Crystal & Space group & Case & Functional & Remark & Result \\
\hline
Li3Ni & Fm-3m & - & ML-r2SCAN & - & shear modulus 11.9 GPa \\
orthorhombic Cr$_5$S$_8$ & Pbam, No. 55 & - & ML-r2SCAN+rVV10 & - & estimated band gap 0.00 eV \\
Fe(110) coating on Ni$_2$Si(101) & - & - & ML-r2SCAN+rVV10 & this method failed a lab check & work of separation 4.39 J/m² \\
tetragonal As$_2$O$_5$ & - & point defect S$_{\mathrm{As}}$ & ML-HSE06 & further charges may be stable & transition level above valence band (+1/0) 3.25 eV \\
monoclinic Cd$_2$Ge$_3$S$_8$ & C2/m, No. 12 & (1 1 1) facet, from the bulk band edges & ML-HSE06 & - & ionization energy 6.64 eV \\
amorphous Ti$_{24.3}$Si$_9$O$_{66.7}$ & - & - & ML-r2SCAN with HSE06's shift & a learned potential made the glass; this method failed a lab check & estimated Tauc gap 4.22 eV \\
orthorhombic Na$_3$TaSe$_4$ & Pnma, No. 62 & - & ML-G0W0 with spin-orbit coupling & - & estimated band gap 3.63 eV \\
monoclinic Ra$_2$TeS$_5$ & C2/c, No. 15 & - & ML-r2SCAN & - & static dielectric constant 15.2 \\